A fitted model's guesses for possibly hypothetical materials (not calculations).

Calculations on BaRbF6 (C2/m, no. 12) with ML-r2SCAN+U+rVV10 yield a density of 4.15 g/cm³. Calculations on CuIr3Be16Ga4 (P3m1, no. 156) with ML-r2SCAN yield a density of 7.64 g/cm³. With ML-r2SCAN with spin–orbit coupling, we obtain for La2NBr2F (Ibam) a valence spin splitting coefficient α of 0.0000 eV Å. With ML-r2SCAN+rVV10 with HSE06 band edges, we obtain for selenium incorporated on the arsenic sublattice in NaSn2As3 (Cmc21, no. 36) (under the most favorable growth conditions for the defect) (remark: further charges may be stable) a formation energy with Fermi level at valence band top (charge +1) of 0.33 eV.